Machine-learning estimates.

Calculations on amorphous Zn62Hf38 oxide with ML-r2SCAN with HSE06's shift (remark: a learned potential made the glass; this method failed a lab check) yield an estimated Tauc-plot optical bandgap of 3.77 eV.

Calculations on amorphous 26.6Y2O3·43ZrO2·30.4HfO2 with ML-r2SCAN with HSE06's shift (remark: a learned potential made the glass; this method failed a lab check) yield an estimated Tauc-plot optical bandgap of 5.29 eV.

Calculations on amorphous Zr38As24Te26Se12 with ML-r2SCAN with HSE06's shift (remark: a learned potential made the glass; this method failed a lab check) yield an estimated Tauc-plot optical bandgap of 1.67 eV.

Calculations on amorphous Nb18Se82 with ML-r2SCAN with HSE06's shift (remark: a learned potential made the glass; this method failed a lab check) yield an estimated Tauc-plot optical bandgap of 1.39 eV.